Estimated by a model fitted to DFT

According to ML-predicted r²SCAN+rVV10, the B1 LaBi(100)/tetragonal PdS(001) interface (remark: this method failed a lab check: work of separation) has an interface separation energy of 1.7 J/m2. According to ML-predicted r²SCAN+rVV10, the orthorhombic Cr3C2(001)/cubic TiN(100) interface has an interface separation energy of 2.6 J/m2. At the ML-predicted r²SCAN+rVV10 level, Pnma Sb2S3(101) on Pnnm PtO2(100) shows an interface separation energy of 1.2 J/m2. At the ML-predicted r²SCAN+rVV10 level, Fm-3m GdSb(100) on P63/mmc GaS(0001) (remark: this method failed a lab check: work of separation) shows an interface separation energy of 0.9 J/m2. According to ML-predicted r²SCAN+rVV10, the 3C-Ag(111)/tetragonal Ti5Te4(110) interface has an interface separation energy of 1 J/m2. At the ML-predicted r²SCAN+rVV10 level, the cubic SrTl(110)/ζ-Fe2N-type V2C(010) interface shows an interface separation energy of 2.4 J/m2. According to ML-predicted r²SCAN+rVV10, the cubic Ca(100)/monoclinic Y2Si2O7(110) interface (remark: this method failed a lab check: work of separation) has an interface separation energy of 0.9 J/m2. At the ML-predicted r²SCAN+rVV10 level, the hexagonal CaIn2P2(0001)/rhombohedral RbSmO2(0001) interface shows an interface separation energy of 0.4 J/m2. According to ML-predicted r²SCAN+rVV10, Im-3m Nb(111) on P63/mcm Sc5Ge3(10-11) has an interface separation energy of 3 J/m2. According to ML-predicted r²SCAN+rVV10, the tetragonal NbRu(111)/tetragonal Pd4Se(001) interface has an interface separation energy of 4.8 J/m2. According to ML-predicted r²SCAN+rVV10, Pnma CsPbBr3(010) on Amm2 KNbO3(100) has an interface separation energy of 0.6 J/m2. According to ML-predicted r²SCAN+rVV10, the cubic YIr2(111)/cubic CdTe(111)A interface (remark: this method failed a lab check: work of separation) has an interface separation energy of 2.2 J/m2. According to ML-predicted r²SCAN+rVV10, the interface between Ce(111) and anti-CdI2-structured Ta2C(0001) (remark: this method has passed no lab check, and failed one on pairs that react) has a work of interfacial separation per unit area of 3.6 J/m2. According to ML-predicted r²SCAN+rVV10, the cubic Si(111)/high-temperature hexagonal BaAl2O4(0001) interface has an interface separation energy of 1.7 J/m2. According to ML-predicted r²SCAN+rVV10, the half-Heusler DyNiSb(100)/trirutile ZnSb2O6(100) interface has an interface separation energy of 2.5 J/m2. According to ML-predicted r²SCAN+rVV10, Im-3m W(110) on Fm-3m K2PdCl6(111) (remark: this method failed a lab check: work of separation) has an interface separation energy of 1.8 J/m2. According to ML-predicted r²SCAN+rVV10, Cmcm Zr3AlN(001) on Pm-3m BaMoO3(111) has an interface separation energy of 2.5 J/m2. At the ML-predicted r²SCAN+rVV10 level, the rutile-type RuO2(100)/cubic ZrO2(111) interface (remark: this method failed a lab check: work of separation) shows an interface separation energy of 2.1 J/m2. According to ML-predicted r²SCAN+rVV10, Pm-3n V3Si(111) on C2/c Pd5B2(100) has an interface separation energy of 4 J/m2. At the ML-predicted r²SCAN+rVV10 level, the hexagonal WC(10-10)/D0a Cu3Al(001) interface shows an interface separation energy of 3.1 J/m2. At the ML-predicted r²SCAN+rVV10 level, the interface between Pt(111) and TiO2-terminated cubic perovskite-structured BaTiO3(001) (remark: this method failed a lab check: a work of adhesion's change between two substrates) shows a work of interfacial separation per unit area of 1.4 J/m2. According to ML-predicted r²SCAN+rVV10, the orthorhombic Pd2B(101)/orthorhombic Ru4Si3(010) interface has an interface separation energy of 3.6 J/m2. According to ML-predicted r²SCAN+rVV10, Fd-3m ZnGa2O4(110) on F-43m CuI(110) has an interface separation energy of 0.8 J/m2. According to ML-predicted r²SCAN+rVV10, the hexagonal Ti2GaC(10-10)/α-Co2Si(101) interface has an interface separation energy of 3.1 J/m2. According to ML-predicted r²SCAN+rVV10, the cubic ZrC(100)/cubic HfRu(110) interface has an interface separation energy of 2.9 J/m2. At the ML-predicted r²SCAN+rVV10 level, Pm-3m TiRu(100) on P-4m2 CdZnTe2(112) [zincblende (110)] (remark: this method failed a lab check: work of separation) shows an interface separation energy of 2.2 J/m2. According to ML-predicted r²SCAN+rVV10, Fm-3m Pd(111) on Pbcn Rh2O3(001) (remark: this method failed a lab check: work of separation) has an interface separation energy of 2.4 J/m2. At the ML-predicted r²SCAN+rVV10 level, the rhombohedral KLaO2(10-14)/cubic SrO(100) interface shows an interface separation energy of 1.3 J/m2. At the ML-predicted r²SCAN+rVV10 level, the rhombohedral RbHoO2(10-11)/tetragonal MgSiAs2(110) interface shows an interface separation energy of 1.1 J/m2. At the ML-predicted r²SCAN+rVV10 level, Fm-3m CaSe(100) on I-42d CuAlTe2(110) shows an interface separation energy of 0.5 J/m2. At the ML-predicted r²SCAN+rVV10 level, P6/mmm MgB2(10-10) on Pm-3m MgAu(111) shows an interface separation energy of 2.3 J/m2. At the ML-predicted r²SCAN+rVV10 level, the tetragonal Zr2Ni(101)/trigonal TiTe2(0001) interface shows an interface separation energy of 1.9 J/m2.